Estimates from a network trained on simulations (not first-principles results).

[ML-r2SCAN meta-GGA] MgHfIrPd (F-43m): plasma frequency = 5.83 eV